Surrogate-model predictions

At the surrogate HSE06 level, the Ni_Hf-Ta_Hf complex in monoclinic HfO2 shows a binding energy (positive if they attract) (Ni_Hf(-2) + Ta_Hf(0) → Ni_Hf–Ta_Hf(-2)) of 0.33 eV.